Calculated results with some random noise added

{"compound": "4H-carborundum", "system": "Si-on-C antisite defect neighboring Si-site Ga", "method": "approximate hybrid DFT (HSE06)", "remark": "Ga_Si–Si_C can rearrange into a lower defect", "transition level above valence band (0/-1) [eV]": 1.46}